Values estimated by a neural network for materials that may not exist

Task: estimate the ML-r²SCAN+rVV10 result for Nb2OSi4Cl10 (P-1).
Answer: predicted least direct gap 1.64 eV

Q: What does ML-HSE give for orthorhombic ordered In₀.₅Al₀.₅O (No. 46)?
A: The predicted least direct gap is 1.64 eV.

Task: estimate the ML-HSE result for monoclinic CsN₂H₆Cl (No. 15).
Answer: predicted least direct gap 5.96 eV

Task: estimate the ML-HSE result for orthorhombic CdCa₂Te₃ (No. 44).
Answer: predicted least direct gap 2.86 eV

Q: What does ML-r²SCAN+U+rVV10 give for tetragonal WCs₂Br₂F₄ (No. 139)?
A: The predicted least direct gap is 2.39 eV.

Task: estimate the ML-HSE result for triclinic C₁₂H₁₂Cl₂CuBr₄O₁₀ (No. 2).
Answer: predicted least direct gap 3.00 eV

Task: estimate the ML-r²SCAN+rVV10 result for K4SbAs3 (P21/m).
Answer: predicted least direct gap 0.94 eV

Q: What does ML-r²SCAN+rVV10 give for triclinic C₁₀H₉CdNO₈ (No. 2)?
A: The predicted least direct gap is 3.03 eV.

Task: estimate the ML-HSE result for monoclinic Al₅Hf₄LiSr₅GeO₂₃ (No. 10).
Answer: predicted least direct gap 5.85 eV

Q: What does ML-HSE give for orthorhombic Rb₅SbO₄F₂ (No. 38)?
A: The predicted least direct gap is 4.54 eV.

Q: What does ML-HSE give for TlLiThTe3 (Cmcm)?
A: The predicted least direct gap is 2.07 eV.

Task: estimate the ML-r²SCAN result for tetragonal HfSc₂N₂Se₂ (No. 84).
Answer: predicted least direct gap 1.33 eV

Q: What does ML-r²SCAN+rVV10 give for monoclinic C₁₂H₁₂N₂O₄S₂ (No. 15)?
A: The predicted least direct gap is 2.78 eV.

Q: What does ML-HSE give for Ba2Cd2S3O (P-1)?
A: The predicted least direct gap is 3.00 eV.

Task: estimate the ML-HSE06+D3 result for rhombohedral In₄CdP₄Se (No. 160).
Answer: predicted least direct gap 1.34 eV

Task: estimate the ML-HSE result for MnGe4O10 (Pnnm).
Answer: predicted least direct gap 3.09 eV

Q: What does ML-HSE give for rhombohedral Mn₃ZnO₇ (No. 148)?
A: The predicted least direct gap is 3.56 eV.

Q: What does ML-r²SCAN+U give for monoclinic Fe₂Cu₂O₅ (No. 5)?
A: The predicted least direct gap is 1.29 eV.

Task: estimate the ML-HSE result for cubic Sr₂PoRuO₆ (No. 225).
Answer: predicted least direct gap 1.47 eV

Task: estimate the ML-r²SCAN+rVV10 result for monoclinic Sn₂HfSeS₃ (No. 14).
Answer: predicted least direct gap 1.04 eV

Task: estimate the ML-r²SCAN+rVV10 result for BaB2H6 (R3m).
Answer: predicted least direct gap 4.37 eV

Q: What does ML-HSE give for Zr2SiO6 (I-42d)?
A: The predicted least direct gap is 5.85 eV.

Q: What does ML-r²SCAN+U give for hexagonal CoK₃O₃ (No. 176)?
A: The predicted least direct gap is 2.37 eV.

Task: estimate the ML-r²SCAN+rVV10 result for SnPtS3 (R3c).
Answer: predicted least direct gap 0.77 eV